Machine-learning estimates, not calculations

ML-predicted HSE06 gives migration of interstitial Lu in Sc2O3 [Ia-3] (bixbyite, charge +1) an activation energy for migration of 2.04 eV.
ML-estimated HSE06 predicts that Ga on the O site paired with Se at an O site in α-Al2O3 [R-3c] (remark: shallow levels aren't counted) has a E(+7/+5) − E_VBM of 0.15 eV.
ML-HSE06 predicts that the nearest-neighbour configuration of F substituting for O and a single P atom replacing Zn in wurtzite ZnO has a binding energy evaluated at the valence band's top of -1.46 eV.
ML-estimated HSE06 gives one P atom in place of a host La atom paired with a vacancy left by a missing La atom at nearest-neighbour distance in rhombohedral LaAlO3 a binding energy for P_La(+2) + v_La(-1) → P_La–v_La(+1) of 1.1 eV.
ML-r2SCAN gives chromium migration by the interstitial mechanism in Si2N2O [Cmc21] (orthorhombic, charge +3) a long-range migration barrier of 0.73 eV.
ML-estimated HSE06 predicts that an extra N atom between lattice sites and the Ga-on-N substitution on neighbouring sites in wurtzite AlN has a binding energy of the pair in charge state -2 of 0.66 eV.
ML-predicted HSE06 predicts that a molybdenum atom occupying a gallium site next to a scandium atom occupying a gallium site in monoclinic Ga2O3 has a binding energy for all-neutral constituents of 0.05 eV.
estimated HSE06 predicts that P on Si's site next to interstitial Li in SiGe, ordered as zinc blende (the real alloy is random) has a binding energy with pair and constituents neutral of 0.15 eV.
estimated HSE06 gives B on Hf's site next to Te on O's site in ferroelectric orthorhombic HfO2 a binding energy in the neutral charge state of 3.24 eV.
ML-estimated HSE06 predicts that the 1NN complex of the S_Si substitutional defect with an extra Cr atom between lattice sites in diamond cubic Si has a neutral binding energy of 1.4 eV.
ML-HSE06 gives a nearest-neighbor pair of a Mn interstitial and Fe in place of one C atom in diamond an energy gain upon Fe_C(-1) + Mn_i(+1) → Fe_C–Mn_i(0) of 3.57 eV.
ML-predicted HSE06 predicts that a nearest-neighbor pair of an extra, interstitial Li atom and N at an O site in HfZrO4 [Pc] (an ordered alloy) has a binding energy of the neutral pair of 3.75 eV.
ML-estimated r2SCAN gives Fe(i), q = 0 in GeO2 [P42/mnm] (rutile) a migration barrier of 0.38 eV.
surrogate HSE06 predicts that a complex of Al in place of one Zr atom and an extra, interstitial Zr atom in monoclinic ZrO2 (remark: shallow levels aren't counted) has a +2/+1 ionization level above the VBM of 3.58 eV.
estimated HSE06 gives a nearest-neighbor pair of Lu on the Ga site and substitutional Li on the Ga sublattice in wurtzite GaN a reaction energy gain for Li_Ga(0) + Lu_Ga(0) → Li_Ga–Lu_Ga(0) of 0.29 eV.
ML-HSE06 gives the C_N-Mn_i pair in β-Si3N4 (remark: shallow levels aren't counted) a ε(-1/-2) measured down from the conduction band edge of 0.17 eV.
estimated r2SCAN predicts that interstitially diffusing C, q = 0 in wurtzite BeO has an activation energy for migration of 1.7 eV.
ML-estimated HSE06 gives vacancy-mediated chlorine diffusion in SiC [P63mc] (4H, on C's site, paired with a vacancy of C, charge -1) a migration barrier of 3.93 eV.
estimated HSE06 gives C at a site normally held by N and substitutional Sr on the B site side by side in cubic BN a binding energy (attraction positive) for C_N(+1) + Sr_B(+1) + h⁺ → C_N–Sr_B(+3) of 2.15 eV.
ML-estimated HSE06 predicts that the P_O-O_i complex in cubic Y2O3 (remark: shallow levels aren't counted) has a position of the +3/+2 level above the VBM of 2.6 eV.
surrogate HSE06 predicts that the B_In-Si_In pair in zinc-blende InP has a binding energy (positive if they attract) (B_In(0) + Si_In(+1) → B_In–Si_In(+1)) of -0.09 eV.
ML-r2SCAN gives In on the Si site paired with a Si vacancy in orthorhombic NiSi a migration enthalpy of 1.98 eV.
surrogate HSE06 gives a single C atom replacing O with the Se_O substitutional defect as its nearest neighbour in hafnon, HfSiO4 (remark: shallow levels aren't counted) a +6/+4 level below the conduction band minimum of 5.53 eV.
ML-estimated r2SCAN predicts that the +2 state of mobile interstitial Mn in rhombohedral LiTaO3 has a migration barrier of 1.97 eV.
ML-estimated HSE06 gives Cu on W's site next to In on W's site in 2H-WS2 [P63/mmc] a binding energy when E_F lies at mid-gap of -0.13 eV.
ML-predicted HSE06 gives Sn on Si's site next to interstitial C in alpha-quartz SiO2 a binding energy (positive if they attract) (Sn_Si(0) + C_i(+2) → Sn_Si–C_i(+2)) of 0.73 eV.
surrogate r2SCAN gives the +4 state of the interstitial Si atom in CaF2 (fluorite-type) a kinetic barrier to long-range diffusion of 2.3 eV.
ML-HSE06 gives substitutional Y on the Ga sublattice paired with a missing P atom in zinc-blende GaP [F-43m] (remark: shallow levels aren't counted) a location of ε(-2/-3) above the valence band edge of 2.11 eV.
surrogate r2SCAN predicts that migration of interstitial helium in Nb [Im-3m] (bcc) has a long-range migration barrier of 0.14 eV.
ML-HSE06 gives the 1NN complex of P substituting for Cd with the Li interstitial in zinc-blende CdTe [F-43m] (remark: shallow levels aren't counted) a E(+2/0) − E_VBM of 0.9 eV.
ML-estimated r2SCAN gives B_Ga + V_Ga complex [+1] in zinc-blende GaSb a migration barrier of 2.03 eV.
estimated HSE06 predicts that substitutional S adjacent to substitutional vanadium in diamond-cubic Ge (remark: shallow levels aren't counted) has a (+/0) charge transition level below the CBM of 0.21 eV.